Surrogate-model predictions

At the ML-estimated r²SCAN+rVV10 level, P6322 Ni3N(0001) on P42/mnm RuO2(101) shows an ideal work of separation of 2.9 J m⁻².
At the ML-estimated r²SCAN+rVV10 level, I4/mcm KN3(001) on Fm-3m NaBr(100) shows an ideal work of separation of 0.32 J m⁻².
According to ML-estimated r²SCAN+rVV10, P63/mmc Ti2AlN(0001) on P63mc AlN(0001)A (remark: this method failed a lab check: work of separation) has an ideal work of separation of 4.96 J m⁻².
According to ML-estimated r²SCAN+rVV10, monoclinic Ni$_3$Sn$_4$(100)/trigonal Ge$_2$As$_2$Te$_5$(0001) (remark: this method failed a lab check: work of separation) has an ideal work of separation of 1.24 J m⁻².